Surrogate-model predictions

Within ML-estimated r²SCAN+rVV10, monoclinic NbSb$_{2}$(10$\bar{1}$) grown on cubic Nb$_{3}$Ge(111) is found to have a W$_{sep}$ of 2.36 J/m2. Within ML-estimated r²SCAN+rVV10, Fm-3m HoAs(100) on P4/nmm ZrS(001) is found to have a W$_{sep}$ of 0.71 J/m2. Within ML-estimated r²SCAN+rVV10, fcc Co(110) grown on orthorhombic Rh$_{2}$O$_{3}$(001) (remark: this method failed a lab check: work of separation) is found to have a W$_{sep}$ of 3.47 J/m2. tetragonal BaTiO$_{3}$(100) grown on rhombohedral RbHoS$_{2}$(0001) was studied in ML-estimated r²SCAN+rVV10, where its W$_{sep}$ equals 0.44 J/m2. Within ML-estimated r²SCAN+rVV10, P63/mmc Ti(10-11) on Pnma SrNbO3(010) is found to have a W$_{sep}$ of 3.35 J/m2. Within ML-estimated r²SCAN+rVV10, cubic ScAuSn(110) grown on cubic AlP(110) is found to have a W$_{sep}$ of 1.46 J/m2. P63/mcm Zr5Si3(10-10) on Fm-3m YH2(111) was studied in ML-estimated r²SCAN+rVV10, where its W$_{sep}$ equals 2.16 J/m2. cubic Ir(111) grown on trigonal CaMg$_{2}$Bi$_{2}$(0001) was studied in ML-estimated r²SCAN+rVV10 (remark: this method failed a lab check: work of separation), where its W$_{sep}$ equals 2.2 J/m2. Within ML-estimated r²SCAN+rVV10, tetragonal Sn(101) grown on cubic YIr$_{2}$(111) is found to have a W$_{sep}$ of 3.3 J/m2. Within ML-estimated r²SCAN+rVV10, P63/mmc Ti3AlC2(0001) on Pm-3m HfRu(110) is found to have a W$_{sep}$ of 4.28 J/m2. Within ML-estimated r²SCAN+rVV10, orthorhombic FeAl$_{6}$(001) grown on tetragonal CuAlS$_{2}$(110) (remark: this method failed a lab check: work of separation) is found to have a W$_{sep}$ of 0.95 J/m2. Within ML-estimated r²SCAN+rVV10, tetragonal Cr$_{5}$B$_{3}$(101) grown on tetragonal CuAl$_{2}$(110) is found to have a W$_{sep}$ of 3.96 J/m2. Within ML-estimated r²SCAN+rVV10, hexagonal Ti$_{2}$GaC(0001) grown on tetragonal BaAl$_{2}$Te$_{4}$(100) (remark: this method failed a lab check: work of separation) is found to have a W$_{sep}$ of 2.19 J/m2. Within ML-estimated r²SCAN+rVV10, Fm-3m LaP(100) on Fddd InOF(101) is found to have a W$_{sep}$ of 1.09 J/m2. Within ML-estimated r²SCAN+rVV10, Pm-3m TaIr3(111) on Fm-3m Pt(110) is found to have a W$_{sep}$ of 4.48 J/m2. Within ML-estimated r²SCAN+rVV10, tetragonal YB$_{4}$(001) grown on monoclinic TaON(100) (remark: this method failed a lab check: work of separation) is found to have a W$_{sep}$ of 2.5 J/m2. Within ML-estimated r²SCAN+rVV10, hexagonal Tm(0001) grown on cubic Li$_{2}$Se(111) (remark: this method failed a lab check: work of separation) is found to have a W$_{sep}$ of 0.8 J/m2. Within ML-estimated r²SCAN+rVV10, orthorhombic YGe(010) grown on fcc Au(100) is found to have a W$_{sep}$ of 2.76 J/m2. Within ML-estimated r²SCAN+rVV10, fcc Rh(110) grown on rhombohedral Sr$_{2}$NI(10$\bar{1}$4) (remark: this method failed a lab check: work of separation) is found to have a W$_{sep}$ of 1.72 J/m2. Within ML-estimated r²SCAN+rVV10, rhombohedral InF$_{3}$(0001) grown on orthorhombic ScAlN$_{2}$(100) [wurtzite (11-20)] is found to have a W$_{sep}$ of 1.42 J/m2. CuZn(110) on ZrO2(−111) (baddeleyite structure) was studied in ML-estimated r²SCAN+rVV10 (remark: this method failed a lab check: a work of adhesion's change between two substrates), where its W$_{sep}$ equals 0.84 J/m2. antifluorite Ir$_{2}$P(110) grown on rhombohedral NaTmS$_{2}$(0001) was studied in ML-estimated r²SCAN+rVV10 (remark: this method failed a lab check: work of separation), where its W$_{sep}$ equals 0.47 J/m2. Within ML-estimated r²SCAN+rVV10, monoclinic BaBiO$_{3}$(010) grown on rhombohedral CdCN$_{2}$(01$\bar{1}$2) is found to have a W$_{sep}$ of 0.99 J/m2. hexagonal Co(10$\bar{1}$0) grown on cubic Ge(100) was studied in ML-estimated r²SCAN+rVV10 (remark: this method failed a lab check: work of separation), where its W$_{sep}$ equals 3.07 J/m2.